Estimates, from a fitted model

# ML-estimated relative permittivity; ML-estimated atomic volume [Å³]
Cu2Zr(SiO4)2: 9.0 11.7